Properties predicted by machine learning for possibly hypothetical materials (not simulated directly)

| Compound | Symmetry | Functional | Bulk modulus B [GPa] |
|---|---|---|---|
| Ga₈Sn₇B | No. 6 | ML-r2SCAN | 52 |
| MoIrB | No. 63 | ML-r2SCAN | 337 |
| Zr₄InSn | No. 124 | ML-r2SCAN | 105 |
| ScZr2Co | Pnma | ML-r2SCAN | 93 |
| RaCaFe4O7 | Cc | ML-r²SCAN+U | 96 |
| SrBi2F8 | C2/m | ML-r2SCAN | 77 |
| La35Lu5C8O32 | P-1 | ML-r2SCAN | 119 |
| Mn₂HfTe₆ | No. 12 | ML-r²SCAN+rVV10 | 28.5 |